Approximate values from a learned model for real and hypothetical materials (not first-principles results)

* Hf<sub>2</sub>Fe (space group #12): ML-r2SCAN ΔH<sub>f</sub> 0.0 eV/atom
* SrZr0.25Hf0.75O3/SrHf0.75Sn0.25O3 on PbZr0.25Sn0.75O3(001): an ML model of a dielectric-dependent hybrid + spin-orbit coupling (remark: this method failed a lab check) hole barrier from SrZr<sub>0.25</sub>Hf<sub>0.75</sub>O<sub>3</sub> into SrHf<sub>0.75</sub>Sn<sub>0.25</sub>O<sub>3</sub> 0.1 eV
* Al<sub>24</sub>ZnGa<sub>3</sub>SnGe<sub>3</sub> (space group #38): ML-r2SCAN resistivity ρ at 300 K 9 μΩ cm
* Ta2O5 (space group C2/c), F on O's site: ML-r2SCAN with HSE06 band edges (remark: further charges may be stable) (+/0) donor level above the valence band 4.3 eV
* Te (space group P3121), interstitial H: ML-HSE06 (remark: further charges may be stable) (0/-) acceptor level above the valence band 0.5 eV
* ZrCo4B4 (space group P42/n): ML-r2SCAN estimated band gap 0.0 eV
* Cs<sub>4</sub>Cu<sub>3</sub>Sn<sub>9</sub>Pd<sub>2</sub> (space group #19), (1 0 0)-oriented surface: ML-RPBE surface energy per unit area 0.2 J/m2
* amorphous Y<sub>23.5</sub>Zr<sub>13.8</sub>O<sub>62.8</sub>: ML-r2SCAN+rVV10 (remark: a learned potential made the glass) formation energy relative to the pure elements -3.8 eV/atom
* SrLa<sub>3</sub>SbSe<sub>4</sub> (space group #10): ML-r2SCAN+rVV10 lattice contribution to the thermal conductivity at room temperature (directional average, single isotope per element, r2SCAN + BTE) 4 W m-1 K-1
* amorphous ScTe (atomic ratio Sc:Te = 17:83): ML-r2SCAN with HSE06's shift (remark: a learned potential made the glass; this method failed a lab check) estimated optical band gap E<sub>g</sub> from the Tauc plot 0.8 eV
* CaTe (space group P21), (010) surface, from the bulk band edges: ML-HSE06 ionisation energy 5.1 eV
* lutetium scandate (space group #62): ML-r2SCAN+U+rVV10 ΔH<sub>f</sub> -3.9 eV/atom
* CeCu2Ag5Br10Cl2 (space group #123): ML-r2SCAN+rVV10 ΔH<sub>f</sub> -0.8 eV/atom
* amorphous InGeSeS (atomic ratio In:Ge:Se:S = 6:23:23:48): ML-r2SCAN+rVV10 (remark: a learned potential made the glass) elastic modulus 16 GPa
* ZrCu<sub>2</sub>Al<sub>5</sub> (space group #139): ML-r2SCAN Drude plasma energy ħΩ_p 4.8 eV
* a-HfO<sub>2</sub> covered by Mn<sub>3</sub>Pt: ML-r2SCAN (remark: a learned potential made the glass) unrelaxed work of adhesion 2.4 J/m2
* Zn2GaGeI3 (space group Pmm2), (010) surface: ML-r2SCAN ionisation energy 5.3 eV
* ZrO<sub>2</sub>(111) (baddeleyite structure) covered by Bi(0001): ML-r2SCAN+rVV10 (remark: this method failed a lab check) interfacial work of separation 0.3 J/m2
* amorphous GeSiSbS (atomic ratio Ge:Si:Sb:S = 21:27:5:47): ML-r2SCAN+rVV10 (remark: a learned potential made the glass) formation energy relative to the pure elements -0.3 eV/atom
* InAs/InAs<sub>1−x</sub>P<sub>x</sub> (x = 0.9375) heterostructure, (001) orientation, at the in-plane lattice constant of InP: ML-HSE06 + spin-orbit coupling (remark: this method failed a lab check) hole barrier from InAs into InAs<sub>0.0625</sub>P<sub>0.9375</sub> 0.5 eV
* LiBa2Ge3 (space group Fddd): ML-r2SCAN estimated band gap 0.0 eV
* ScB<sub>2</sub>(10−11) (aluminium diboride type) covered by Pt(001): ML-r2SCAN+rVV10 (remark: this method failed a lab check) interfacial work of separation 4.8 J/m2
* I-42d CaGeN2(001) on Pnma BiF3(010): ML-r2SCAN+rVV10 with HSE06 band edges hole barrier from CaGeN<sub>2</sub> into BiF<sub>3</sub> 2.7 eV
* Fd-3m Si(111) on R-3 ZnPdF6(0001), fit 2: ML-r2SCAN+rVV10 (remark: this method failed a lab check) interfacial work of separation 4.9 J/m2